Estimates, from a fitted model

For each compound: ML-estimated volume per atom [Å³]; ML-estimated thermal conductivity [W/(m K)]
Ni2MgF6, 10.99 6.6
FeBrO, 18.41 6.9
Ca0.08Sn0.92S, 24.6 0.9
Rh0.95V0.05 (Fm-3m, cubic), 13.75 80
CaBeCl4, 24.6 1.8
Mg2GeS0.6O3.4, 13.37 4.2
Rb2SbPO6, 16.03 1.9
NCoB, 7.86 21
Y2Zn2SiO7, 12.19 2.9
RbSnC2O4F, 16.00 1.3
Li2Mg(SiO3)2, 10.41 4.0
CaSn(NO3)2 (R-3, rhombohedral), 13.05 2.4
PH5AuGe5ClO, 17.09 1.5
CoC5BrO5, 18.49 3.6
Na2S4Sn (C2/m, monoclinic), 24.7 1.2
In4Mo, 24.5 5.0
NbAsO5 (P212121), 13.58 5.0
Sm3Co29Ge4N10 (P4/nmm, tetragonal), 11.20 4.4
KNa2N, 23.8 3.8
K2SrCoP2O8, 14.18 1.9
Zr5Cu2PSH4Br, 13.86 10
Mg3O2Br2, 16.48 3.8
KP2S4, 25.3 1.7
Cd2H6C6N9Cl, 13.29 1.4